Estimates, from a fitted model

For each compound: ML-estimated bulk modulus [GPa]; ML-estimated thermal conductivity [W/(m K)]; ML-estimated volume per atom [Å^3]; ML-estimated Debye θ [K]
Ba2LaZn3O7 is 103 1.48 15.03 350
FeAs3 is 116 6.1 16.82 410
Ta2InGd is 108 14.0 21.4 220
Fe0.4Pd0.6 is 179 59 13.93 330
FeIrF6 is 30.7 3.53 12.47 280
YFe4N12 is 101 8.9 11.14 520
NbCu8 is 147 44.0 12.51 310
Fe2GaC is 182 13.3 10.81 460